Estimates for ideal, clean interfaces

Q: What does ML-predicted r2SCAN+rVV10 give for ZrOS(100) (P2₁3)/LaCuOSe(102) (P4/nmm)?
A: The work per unit area to separate the interface into two free surfaces is 1.37 J m⁻².

Task: estimate the ML-predicted r2SCAN+rVV10 result for the Li₃PO₄(110)/La(001) interface (remark: this method failed a lab check: a work of adhesion's change between two substrates).
Answer: reversible work per unit area to separate the interface into two free surfaces 0.52 J m⁻²